At the ML-r2SCAN level, the strontium lead hafnium oxide Sr2PbHfO6 (space group P21/c) shows a heat of formation of -2.79 eV/atom.
At the ML-r²SCAN+rVV10 level, the zinc chromium sulfide ZnCrS4 (space group P2/m) shows a heat of formation of -0.57 eV/atom.